Learned estimates of DFT results:

According to ML-r2SCAN with HSE06 band edges, Ga on Mg's site in Mg5SeS4 (I4/mmm) (remark: further charges may be stable) has a transition level above valence band (+1/0) of 2.5 eV. According to ML-r2SCAN+rVV10 with HSE06 band edges, Pm on Hg's site in CuHg2BSe4 (Pnma) (remark: further charges may be stable; 4f levels left out) has a transition level above valence band (+1/0) of 1.1 eV. According to ML-HSE06 hybrid DFT, a Li-on-N antisite defect in LiBe4N3 (R-3m, #166) (remark: further charges may be stable) has a transition level above valence band (+1/0) of 2.8 eV. At the ML-DD-RSH-CAM level, Nd on Ba's site in BaGeO3 (C2/c) (remark: further charges may be stable; 4f levels left out) shows a transition level above valence band (+1/0) of 6.6 eV. According to ML-r2SCAN with HSE06 band edges, a Cl atom occupying an O lattice site in LiVO (I4/mmm, #139) (remark: further charges may be stable) has a transition level above valence band (+1/0) of 1.0 eV. At the ML-r2SCAN+rVV10 with HSE06 band edges level, a Li vacancy in RbLi2Sc3O6 (P2/m, #10) (remark: further charges may be stable) shows a transition level above valence band (+1/0) of 0.6 eV. According to ML-HSE06 hybrid DFT, a Zr atom occupying a Mg lattice site in YMg3P3 (P63/mmc, #194) (remark: further charges may be stable) has a transition level above valence band (+1/0) of 1.4 eV. According to ML-DD-RSH-CAM, an O vacancy in yttrium calcium oxyborate (Cm, #8) (remark: further charges may be stable) has a transition level above valence band (+1/0) of 5.9 eV. At the ML-HSE06 hybrid DFT level, a N vacancy in Cd2GeSiN4 (I-4, #82) (remark: further charges may be stable) shows a transition level above valence band (+1/0) of 2.6 eV. At the ML-HSE06 hybrid DFT level, a Se atom occupying an As lattice site in Ba2CdAs2 (Pnma, #62) (remark: further charges may be stable) shows a transition level above valence band (+1/0) of 1.0 eV. At the ML-r2SCAN with HSE06 band edges level, an Al atom occupying a Zn lattice site in ordered Mg0.2Zn0.8S (P3m1, #156) (remark: further charges may be stable) shows a transition level above valence band (+1/0) of 3.4 eV. At the ML-r2SCAN with HSE06 band edges level, Sb vacancy in MgTaVRhIr2Sb3 (Cm) (remark: further charges may be stable) shows a transition level above valence band (+1/0) of 0.4 eV. According to ML-DD-RSH-CAM, a Si atom occupying a Ga lattice site in Ga2AlSb3 (I-4m2, #119) (remark: further charges may be stable) has a transition level above valence band (+1/0) of 1.3 eV. At the ML-DD-RSH-CAM level, a Mg atom occupying an In lattice site in indium phosphate (P21/c, #14) (remark: further charges may be stable) shows a transition level above valence band (+1/0) of 1.1 eV. At the ML-r2SCAN with HSE06 band edges level, a Cl atom occupying an O lattice site in ordered Hg0.5Cd0.5O (R-3m, #166) (remark: further charges may be stable) shows a transition level above valence band (+1/0) of 1.8 eV. At the ML-DD-RSH-CAM level, a F atom occupying a Se lattice site in Al3SeS3 (P-1, #2) (remark: further charges may be stable) shows a transition level above valence band (+1/0) of 2.0 eV. At the ML-r2SCAN with HSE06 band edges level, an interstitial H atom in LiGaW2O8 (P2/c, #13) (remark: further charges may be stable) shows a transition level above valence band (+1/0) of 3.9 eV. According to ML-r2SCAN+rVV10 with HSE06 band edges, Sb on Se's site in HfSe3 (P21/m) (remark: further charges may be stable) has a transition level above valence band (+1/0) of 0.4 eV. At the ML-HSE06 hybrid DFT level, a N atom occupying a Se lattice site in In2Se2S (I41md, #109) (remark: further charges may be stable) shows a transition level above valence band (+1/0) of 0.6 eV. At the ML-r2SCAN+rVV10 with HSE06 band edges level, S on Cd's site in CdZn3S4 (P-4m2) (remark: further charges may be stable) shows a transition level above valence band (+1/0) of 0.7 eV. According to ML-r2SCAN with HSE06 band edges, an interstitial H atom in silicon (Cmcm, #63) (remark: further charges may be stable) has a transition level above valence band (+1/0) of 0.7 eV. At the ML-r2SCAN+rVV10 with HSE06 band edges level, a vanadium atom occupying a Cd lattice site in Cd2ZnTe3 (Cc, #9) (remark: further charges may be stable) shows a transition level above valence band (+1/0) of 0.8 eV. According to ML-r2SCAN with HSE06 band edges, a Zr atom occupying an Y lattice site in BaY4Si5O17 (P21/m, #11) (remark: further charges may be stable) has a transition level above valence band (+1/0) of 5.4 eV. At the ML-HSE06 hybrid DFT level, a native Ag interstitial in TlAg31S16 (Imm2, #44) (remark: further charges may be stable) shows a transition level above valence band (+1/0) of 1.4 eV. At the ML-r2SCAN+rVV10 with HSE06 band edges level, interstitial Li in Ge2TeSe (R-3m) (remark: further charges may be stable) shows a transition level above valence band (+1/0) of 0.5 eV. According to ML-HSE06 hybrid DFT, F on Se's site in SiSeS (Cmmm) (remark: further charges may be stable) has a transition level above valence band (+1/0) of 1.3 eV. At the ML-HSE06 hybrid DFT level, Br on Se's site in TeSe (P3121) (remark: further charges may be stable) shows a transition level above valence band (+1/0) of 0.8 eV. According to ML-r2SCAN with HSE06 band edges, a native Se interstitial in YAgPdSe3 (P212121, #19) (remark: further charges may be stable) has a transition level above valence band (+1/0) of 0.3 eV. According to ML-DD-RSH-CAM, a Sb vacancy in Fr2Sr2BiSb (P4mm, #99) (remark: further charges may be stable) has a transition level above valence band (+1/0) of 1.6 eV. At the ML-HSE06 hybrid DFT level, a F atom occupying a S lattice site in Cu2In2Se3S (C2, #5) (remark: further charges may be stable) shows a transition level above valence band (+1/0) of 0.9 eV. At the ML-r2SCAN with HSE06 band edges level, a Cl atom occupying a S lattice site in Tb2Ti2O5S2 (I4/mmm, #139) (remark: further charges may be stable; 4f levels left out) shows a transition level above valence band (+1/0) of 2.0 eV. According to ML-r2SCAN with HSE06 band edges, a Cl atom occupying a S lattice site in ZnSc2S4 (Fd-3m, #227) (remark: further charges may be stable) has a transition level above valence band (+1/0) of 1.6 eV.